Estimated by a model fitted to DFT

film of Ti (0001) on TaN (10−10) (tungsten carbide type); ML-r²SCAN+rVV10 (remark: this method has passed no lab check, and failed one on pairs that react); work of separation 4.5 J/m²